Q: What does ML-r2SCAN+rVV10 give for Cmcm TiSi2(021) on P-421c Pd4S(110) (remark: this method failed a lab check)?
A: The work of separation is 4.1 J/m².